Provenance: each value below was estimated by a machine-learned model emulating the named method, and none was calculated or measured. Some random noise has been added.

The value we adopt for the surrogate r2SCAN+rVV10 work of adhesion (energy per area to part the interface into relaxed surfaces, leaving the impurity where the energy is lower) of NiAl(110)/Mo5Si3(101) (W5Si3 structure) with 8.7e14 atoms/cm² of S between film and substrate (remark: this method has passed no lab check, and failed one on pairs that react) is 1.5 J/m2.
For a system consisting of the interface between Au(001) and Si-ended FeSi-type CoSi(111) containing a sheet density of 9.0e14 B atoms per cm² (remark: not checked against measurements), the surrogate r2SCAN work of separation (relaxed, with the impurity staying on whichever surface gives the lower energy) is about 2.0 J/m².
Our surrogate HSE06 estimate of the pair binding energy (energy of the isolated neutral defects minus that of the neutral pair) for S occupying one Ge site and a single Li interstitial side by side in SiGe is 0.8 eV.
Going by surrogate HSE06, the pair binding strength (energy by which the neutral pair lies below its separate neutral constituents) for Mn at a site normally held by Zn immediately neighbouring a single Sb atom replacing Se in ZnSe (F-43m) should be about 3.0 eV.
[surrogate r2SCAN] The separation energy per unit area (after relaxation, impurity kept on the side that minimizes the energy) for the Sr(111)/N-ended Ta2N(-12-11) (ε-Fe2N structure) junction incorporating H impurities at 5.9e14 cm⁻² (remark: not checked against measurements) is about 1.6 J/m².
